# Machine-learning estimates for real and hypothetical materials

K3PO4 (tripotassium phosphate) (space group No. 218), (100) facet, from the bulk band edges
functional: ML-r2SCAN meta-GGA
ionisation energy: 4.1 eV